La7Rh6 (space group R-3m) was studied in ML-DFT (r2SCAN), where its ΔH_f equals -0.69 eV atom⁻¹.